Properties predicted by machine learning for real and hypothetical materials:

[ML-r²SCAN with HSE06 band edges] film of strontium on H-terminated diamond(001) (remark: this method failed a lab check): Schottky barrier to the conduction band = 3.45 eV
[ML-r²SCAN with HSE06 band edges] film of barium monogermanide on β-Ga₂O₃(001) (remark: this method failed a lab check): Schottky barrier to the conduction band = -0.10 eV
[ML-r²SCAN with HSE06 band edges] film of chromium diphosphide on indium phosphide (001) (remark: this method failed a lab check): Schottky barrier to the conduction band = 0.42 eV
[ML-r²SCAN with HSE06 band edges] film of lutetium monosilicide on H-terminated diamond(110) (remark: this method failed a lab check): Schottky barrier to the conduction band = 4.51 eV
[ML-r²SCAN with HSE06 band edges] film of Ta₅Sb₄ on silicon(001) (remark: this method failed a lab check): Schottky barrier to the conduction band = 0.49 eV
[ML-r²SCAN with HSE06 band edges] film of Hf₃Rh₅ on silicon(111) (remark: this method failed a lab check): Schottky barrier to the conduction band = 0.58 eV
[ML-r²SCAN with HSE06 band edges] film of Pd₅In₃ on silicon(001), with Pt segregation (remark: this method failed a lab check): Schottky barrier to the conduction band = 0.66 eV
[ML-r²SCAN with HSE06 band edges] film of ScRe₂ on InAlAs₂(110) (remark: this method failed a lab check): Schottky barrier to the conduction band = 0.33 eV
[ML-r²SCAN with HSE06 band edges] film of TiAl₂ on 3C-SiC(110) (remark: this method failed a lab check): Schottky barrier to the conduction band = 0.47 eV
[ML-r²SCAN with HSE06 band edges] film of TiCo₂ on SiGe(110) (remark: this method failed a lab check): Schottky barrier to the conduction band = 0.59 eV
[ML-r²SCAN with HSE06 band edges] film of yttrium dicarbide on AlGaAs₂(110) (remark: this method failed a lab check): Schottky barrier to the conduction band = 0.73 eV
[ML-r²SCAN with HSE06 band edges] film of terbium on 4H-SiC(0001) (remark: this method failed a lab check; 4f levels left out): Schottky barrier to the conduction band = 1.13 eV
[ML-r²SCAN with HSE06 band edges] film of diruthenium phosphide on Ga₂AsSb(001) (remark: this method failed a lab check): Schottky barrier to the conduction band = 0.13 eV
[ML-r²SCAN with HSE06 band edges] film of La₅Si₃ on gallium nitride (10-10) (remark: this method failed a lab check): Schottky barrier to the conduction band = 0.86 eV
[ML-r²SCAN with HSE06 band edges] film of erbium antimonide on silicon(111), with Sc segregation (remark: this method failed a lab check; 4f levels left out): Schottky barrier to the conduction band = 0.37 eV
[ML-r²SCAN with HSE06 band edges] Lu5Si3 on diamond(001) (remark: this method failed a lab check): Schottky barrier to the conduction band = 4.20 eV
[ML-r²SCAN with HSE06 band edges] film of Ag₃Sb on InGaP₂(110) (remark: this method failed a lab check): Schottky barrier to the conduction band = 1.06 eV
[ML-r²SCAN with HSE06 band edges] film of YGa₆ on silicon(001) (remark: this method failed a lab check): Schottky barrier to the conduction band = 0.23 eV
[ML-r²SCAN with HSE06 band edges] WGe2 on c-BN(110) (remark: this method failed a lab check): Schottky barrier to the conduction band = 2.99 eV
[ML-r²SCAN with HSE06 band edges] film of titanium monotelluride on 4H-SiC(000-1) (remark: this method failed a lab check): Schottky barrier to the conduction band = 1.28 eV
[ML-r²SCAN with HSE06 band edges] ErPt2 on ZnO(0001) (remark: this method failed a lab check; 4f levels left out): Schottky barrier to the conduction band = -0.53 eV
[ML-r²SCAN with HSE06 band edges] GdSi on AlGaN2(10-10) (remark: this method failed a lab check; 4f levels left out): Schottky barrier to the conduction band = 1.68 eV
[ML-r²SCAN with HSE06 band edges] film of TaPd₂ on gallium nitride (0001) (remark: this method failed a lab check): Schottky barrier to the conduction band = 0.66 eV
[ML-r²SCAN with HSE06 band edges] film of HfOs on SiGe(001) (remark: this method failed a lab check): Schottky barrier to the conduction band = 0.50 eV